| crystal | symmetry | theory | remark | result |
|---|---|---|---|---|
| CeP6N12H4 | Fmm2 | ML-HSE06 hybrid DFT | - | estimated bandgap 1.50 eV |
| amorphous Y12Se47S41 | - | ML-r2SCAN with HSE06's shift | a learned potential made the glass; this method failed a lab check | estimated Tauc band gap 1.69 eV |
| Ag (111) contact to 1L InSe | - | ML-r2SCAN+rVV10 | - | unrelaxed work of adhesion 0.59 J/m² |
| monoclinic C2 Ca1 O6 Sr1 | P2/m, no. 10 | ML-r2SCAN meta-GGA | - | electronic dielectric constant 2.67 |